# Learned estimates of DFT results for known or invented materials

Q: What does ML-r²SCAN give for monoclinic Sr$_{3}$CaY$_{3}$BiO$_{10}$ (space group P2$_{1}$/c)?
A: The average phonon wavenumber is 267 cm^-1.

Task: estimate the ML-r²SCAN result for orthorhombic scandium orthoniobate (ScNbO$_{4}$) (space group Pnc2).
Answer: average phonon wavenumber 381 cm^-1

Task: estimate the ML-r²SCAN+rVV10 result for triclinic MnC12N4H8Se2F2 (space group P-1).
Answer: average phonon wavenumber 940 cm^-1

Q: What does ML-r²SCAN give for Li5NpO6 (space group C2/m)?
A: The average phonon wavenumber is 354 cm^-1.

Task: estimate the ML-r²SCAN result for monoclinic Y$_{3}$Al$_{2}$Si$_{2}$ (space group C2).
Answer: average phonon wavenumber 206 cm^-1

Q: What does ML-r²SCAN give for ZnZrO3 (space group C2221)?
A: The average phonon wavenumber is 334 cm^-1.

Q: What does ML-r²SCAN give for monoclinic erbium(III) phosphate (ErPO$_{4}$) (space group P2/c)?
A: The average phonon wavenumber is 482 cm^-1.

Task: estimate the ML-r²SCAN result for rhombohedral KLuMg$_{6}$S$_{8}$ (space group R$\bar{3}$m).
Answer: average phonon wavenumber 225 cm^-1

Q: What does ML-r²SCAN+rVV10 give for monoclinic Sc$_{4}$N$_{2}$S$_{3}$ (space group C2/m)?
A: The average phonon wavenumber is 303 cm^-1.

Task: estimate the ML-r²SCAN+U result for monoclinic KNdMnWO$_{6}$ (space group P2$_{1}$).
Answer: average phonon wavenumber 319 cm^-1

Q: What does ML-r²SCAN+rVV10 give for monoclinic CsCu$_{2}$BrCl$_{2}$ (space group P2$_{1}$/m)?
A: The average phonon wavenumber is 114 cm^-1.

Q: What does ML-r²SCAN give for cubic zirconium(IV) carbide (ZrC) (space group Fm$\bar{3}$m)?
A: The average phonon wavenumber is 373 cm^-1.